Formula, Symmetry, System, Functional, Remark, Result
orthorhombic Sc2Mn2B6C, Immm, -, ML-r²SCAN, -, plasma energy ħω_p 2.56 eV
Ti(0001)/InTaO4(010) interface, -, -, ML-r2SCAN+rVV10, this method failed a lab check, work of separation 3.73 J/m^2
monoclinic YBiTe3(111), P21/m, from the bulk band edges, ML-r2SCAN+rVV10, -, VBM depth below vacuum 5.40 eV
orthorhombic Hf2Ge3Si, Pmma, -, ML-r²SCAN, -, estimated VBM–CBM gap 0.00 eV
monoclinic AgZnAlO3(001), P21, -, ML-r²SCAN, -, VBM depth below vacuum 5.81 eV
BaHf0.5Ge0.5O3/Ba0.5Ca0.5HfO3 heterojunction on SrTiO3(001), -, -, an ML model of a dielectric-dependent hybrid + SOC, this method failed a lab check, band offset CBM(second layer) − CBM(first layer) -0.60 eV
face-centered cubic palladium, -, dilute Si solute, ML-r²SCAN, -, enthalpy of solution from the pure element -1.83 eV
CaMg2Bi2(0001)/BiOF(001), -, -, ML-r2SCAN+rVV10, this method failed a lab check, work of separation 0.71 J/m^2